Estimated by a model fitted to DFT

formula  theory  remark  work of separation [J m-2]
P63/mmc Ti2AlC(0001) on I41/a CaZnF4(001)  estimated r2SCAN+rVV10  this method failed a lab check: work of separation  2.58
film of V3B4(001) on SrF2(111)  estimated r2SCAN+rVV10  this method failed a lab check: work of separation  0.8
F-43m CdTe(110) on Pm-3m TlBr(110)  estimated r2SCAN+rVV10  -  0.27
P-3m1 AgScSe2(10-10) on P63mc ZnO(0001)B  estimated r2SCAN+rVV10  -  0.97
film of PdTe(10-10) on InGaO3(0001)  estimated r2SCAN+rVV10  this method failed a lab check: work of separation  0.62
film of ScPt3(100) on Co2FeSi(111)  estimated r2SCAN+rVV10  -  4.39
film of YSi(111) on Ba3As2O8(01-15)  estimated r2SCAN+rVV10  this method failed a lab check: work of separation  1.16
film of Zr(10-10) on HfSi(110)  estimated r2SCAN+rVV10  -  3.39